BaNaSr2Si2N5 (space group P-1) | ML-r2SCAN | hole mass (along c): 2.05 m_e